1. monoclinic Bi2SbTe5 (C2/m, monoclinic), missing Te atom: ML-HSE06 (remark: further charges may be stable) (0/-1) thermodynamic transition level above the valence band edge 0.38 eV
2. monoclinic Ag2ZnSiS4(010) with a tetragonal MoO2(100) overlayer: ML-r2SCAN+rVV10 with HSE06 band edges (remark: this method failed a lab check) E_c − E_F at the interface 2.14 eV
3. Ge0.7Al0.3O0.74N0.74/1L-MoS2 stack: ML-r2SCAN with hybrid band edges (remark: a learned potential made the glass; this method failed a lab check) CBO (insulator relative to the semiconductor) 0.84 eV
4. Sn(100) on BN(110) (zinc blende structure): ML-r2SCAN+rVV10 with HSE06 band edges E_c − E_F at the interface 2.29 eV
5. triclinic NdSc2Ag4BO8 (P-1, triclinic), antisite Ag on the Nd sublattice: ML-HSE06 (remark: further charges may be stable; 4f levels left out) (+1/0) thermodynamic transition level above the valence band edge 0.05 eV
6. hexagonal Ag3AlP2 (P63/mmc, hexagonal): ML-HSE06 estimated band-gap energy 0.00 eV
7. tetragonal Sr6La3Pd14Au9 (I4mm, tetragonal), (105) facet: ML-r2SCAN E_vac − E_F 3.40 eV
8. cubic Sm3Ni20B6 (Fm-3m, cubic): ML-r2SCAN electrical resistivity at 300 K 30.8 μΩ·cm
9. largely disordered Ca3Ti on amorphous ZrO2 with 7 O/nm² between them: ML-r2SCAN (remark: a learned potential made the glass; this method failed a lab check) effective work function (EWF) 3.49 eV
10. orthorhombic Fe2Ag5Sn (Pbam, orthorhombic), (041) facet: ML-r2SCAN surface energy σ 0.94 J m⁻²
11. tetragonal In5Ta4Au (P4/mmm, tetragonal): ML-r2SCAN enthalpy of formation 0.02 eV per atom
12. tetragonal silver indium selenide (I-42d, tetragonal), antisite In on the Ag sublattice: ML-r2SCAN+rVV10 with HSE06 band edges (remark: further charges may be stable) (+1/0) thermodynamic transition level above the valence band edge 0.91 eV
13. hexagonal PdIn6Te2 (P-62m, hexagonal): ML-HSE06 estimated band-gap energy 0.00 eV
14. Ir3Hf/HfSiO4 interface: ML-r2SCAN (remark: a learned potential made the glass) work of separation W_sep without relaxation 1.77 J m⁻²
15. crystalline Mo3NbN4/Al2O3 interface: ML-r2SCAN (remark: a learned potential made the glass; this method failed a lab check) effective work function (EWF) 3.59 eV
16. melt-quenched amorphous Al2O3-MgO-SiO2 (38.9 mol% Al2O3 and 18.1 mol% SiO2, balance MgO): ML-r2SCAN+rVV10 (remark: a learned potential made the glass) energy of formation from the elements -3.12 eV per atom
17. trigonal Ba5Nb4O15(0001) with a hexagonal TaS2(0001) overlayer: ML-r2SCAN+rVV10 (remark: this method failed a lab check) work of separation per unit area 0.42 J m⁻²
18. Fe(110) bonded to diamond-structured C(110): ML-r2SCAN+rVV10 (remark: this method failed a lab check) interface separation energy 5.15 J m⁻²
19. monolayer GeS on IrO2(110): ML-r2SCAN+rVV10 with HSE06 band edges (remark: this method failed a lab check) E_c − E_F at the interface 1.40 eV
20. cubic indium antimonide (F-43m, cubic), Fe substituting for In: an ML model of the study of a defect (r2SCAN, against HSE06's band edges) (remark: further charges may be stable) mid-gap defect formation energy in the most favourable chemical-potential limit 1.25 eV
21. Co(0001) bonded to rutile-structured SiO2(110): ML-r2SCAN+rVV10 with HSE06 band edges E_c − E_F at the interface 3.74 eV
22. monoclinic Ca3Ga2N4 (C2/c, monoclinic), O substituting for N: ML-HSE06 (remark: further charges may be stable) (0/-1) thermodynamic transition level above the valence band edge 2.79 eV
23. ScZn12 on ZnTe(001): ML-r2SCAN with HSE06 band edges (remark: this method failed a lab check) E_c − E_F at the interface 0.96 eV
24. orthorhombic Ba8Zr3Sb4O24 (Imm2, orthorhombic), (110) facet: ML-r2SCAN surface energy σ 1.23 J m⁻²